Machine-learning estimates, not calculations

[ML-r2SCAN+rVV10] R-3c Ni3C(10-14) on I4/mcm W2B(101): work per unit area to separate the interface into two free surfaces = 5.73 J/m^2
[ML-r2SCAN+rVV10] Fdd2 Y3Ge5 (011) deposited on Pm-3m LaCd (100): work per unit area to separate the interface into two free surfaces = 2.82 J/m^2
[ML-r2SCAN+rVV10] Cu3Au(111) on CaWO4(001) (scheelite structure) (remark: this method failed a lab check: a work of adhesion's change between two substrates): reversible work per unit area to separate the interface into two free surfaces = 0.46 J/m^2
[ML-r2SCAN+rVV10] P4/mmm NbRu (101) deposited on P6_3/mmc NbSe2 (0001): work per unit area to separate the interface into two free surfaces = 2.53 J/m^2
[ML-r2SCAN+rVV10] P6_3/mmc Tm (0001) deposited on R-3m KHoS2 (0001) (remark: this method failed a lab check: work of separation): work per unit area to separate the interface into two free surfaces = 0.52 J/m^2
[ML-r2SCAN+rVV10] Pmmn Cu3Ge (100) deposited on Pm-3m HoMg (100): work per unit area to separate the interface into two free surfaces = 2.55 J/m^2
[ML-r2SCAN+rVV10] Fd-3m Ti2C (100) deposited on Pm-3m ThRh3 (110): work per unit area to separate the interface into two free surfaces = 4.78 J/m^2
[ML-r2SCAN+rVV10] Pm-3m YPt3 (111) deposited on Pm-3m LaB6 (111): work per unit area to separate the interface into two free surfaces = 3.91 J/m^2
[ML-r2SCAN+rVV10] P-421c Pd4S(110) on P63/mmc SrCuAs(0001) (remark: this method failed a lab check: work of separation): work per unit area to separate the interface into two free surfaces = 2.36 J/m^2
[ML-r2SCAN+rVV10] P4_2/n Nb3Si (100) deposited on Pbca HfO2 (010) (remark: this method failed a lab check: work of separation): work per unit area to separate the interface into two free surfaces = 2.8 J/m^2
[ML-r2SCAN+rVV10] P6_3/mmc Ti2AlC (0001) deposited on R-3m RbHoS2 (11-20) (remark: this method failed a lab check: work of separation): work per unit area to separate the interface into two free surfaces = 1.75 J/m^2
[ML-r2SCAN+rVV10] Fm-3m Ni (110) deposited on I-42d CuInTe2 (001) (remark: this method failed a lab check: work of separation): work per unit area to separate the interface into two free surfaces = 2.21 J/m^2
[ML-r2SCAN+rVV10] P4/nmm ZrS (001) deposited on I4/mmm ZrAl3 (001): work per unit area to separate the interface into two free surfaces = 1.02 J/m^2
[ML-r2SCAN+rVV10] I-42d CuGaS2 (110) deposited on Fm-3m Rb2S (110): work per unit area to separate the interface into two free surfaces = 0.85 J/m^2
[ML-r2SCAN+rVV10] R-3m Sr3V2O8 (01-12) deposited on R3m KBrO3 (11-20): work per unit area to separate the interface into two free surfaces = 0.61 J/m^2
[ML-r2SCAN+rVV10] C2/m Ni3Sn4(100) on Pnma ZrGe(110): work per unit area to separate the interface into two free surfaces = 2.37 J/m^2
[ML-r2SCAN+rVV10] Pnma Ir2Si(001) on Fm-3m LiF(100) (remark: this method failed a lab check: work of separation): work per unit area to separate the interface into two free surfaces = 0.33 J/m^2
[ML-r2SCAN+rVV10] P6_3/mcm Zr5Al3C (0001) deposited on Pnma SnSe (100) (remark: this method failed a lab check: work of separation): work per unit area to separate the interface into two free surfaces = 1.92 J/m^2
[ML-r2SCAN+rVV10] P63/mmc Re(0001) on I41/amd WB(001): work per unit area to separate the interface into two free surfaces = 5.44 J/m^2
[ML-r2SCAN+rVV10] Pnnm OsSb2(010) on P63/mmc ScAl3C3(10-12): work per unit area to separate the interface into two free surfaces = 1.78 J/m^2
[ML-r2SCAN+rVV10] Pnma HfSi (110) deposited on Ama2 Sr2GeSe4 (010) (remark: this method failed a lab check: work of separation): work per unit area to separate the interface into two free surfaces = 1.02 J/m^2
[ML-r2SCAN+rVV10] Pm-3m VIr3 (110) deposited on I4/m Nb5Te4 (100): work per unit area to separate the interface into two free surfaces = 1.87 J/m^2
[ML-r2SCAN+rVV10] Pm-3m Ti3InN (110) deposited on R-3m PdCoO2 (0001): work per unit area to separate the interface into two free surfaces = 5.64 J/m^2
[ML-r2SCAN+rVV10] P213 PdGa(110) on Pm-3m YPd3(111): work per unit area to separate the interface into two free surfaces = 2.93 J/m^2